At the ML-DFT (r2SCAN) level, Ba2FePtSn4 [Amm2, orthorhombic] shows a modulus of rigidity (G) of 25.7 GPa.

According to ML-DFT (LDA), Ni2Pt2Zn [R-3m, rhombohedral] has a modulus of rigidity (G) of 91 GPa.

According to ML-r2SCAN+U, CoOF [Pmn21] has a modulus of rigidity (G) of 77 GPa.

According to ML-DFT (r2SCAN), Sr3Ca4Mg11Nb3Au [P2_12_12_1, orthorhombic] has a modulus of rigidity (G) of 18.7 GPa.

At the ML-DFT (r2SCAN) level, CaMn4In8 [I4/mmm, tetragonal] shows a modulus of rigidity (G) of 29.2 GPa.

According to ML-DFT (PBEsol), CsNaAl2C3 [P-1, triclinic] has a modulus of rigidity (G) of 25.8 GPa.

According to ML-DFT (r2SCAN), LaSc2MgAu4 [R-3m, rhombohedral] has a modulus of rigidity (G) of 27.0 GPa.

At the ML-DFT (r2SCAN) level, Cu3Ti2Ta2O12 [P2_1, monoclinic] shows a modulus of rigidity (G) of 102 GPa.

According to ML-DFT (r2SCAN), Cs5Sn12O32 [C2/m, monoclinic] has a modulus of rigidity (G) of 26.3 GPa.

According to ML-r2SCAN+rVV10, RbGdS2 [P4/nnc] has a modulus of rigidity (G) of 27.9 GPa.

At the ML-DFT (r2SCAN) level, K8EuPb3Br16 [Cm, monoclinic] shows a modulus of rigidity (G) of 6.6 GPa.

At the ML-r2SCAN+rVV10 level, Gd3WO6Cl3 [P6_3/m, hexagonal] shows a modulus of rigidity (G) of 59 GPa.

At the ML-r2SCAN+rVV10 level, Y2ZrO5 [P2_1/c, monoclinic] shows a modulus of rigidity (G) of 73 GPa.

According to ML-DFT (r2SCAN), YBiN2O8 [Cc] has a modulus of rigidity (G) of 21.2 GPa.

At the ML-DFT (r2SCAN) level, Ca2PdZn6 [P-3m1, trigonal] shows a modulus of rigidity (G) of 18.6 GPa.

At the ML-r2SCAN+U level, W5SbO18(NO2) [C2] shows a modulus of rigidity (G) of 61 GPa.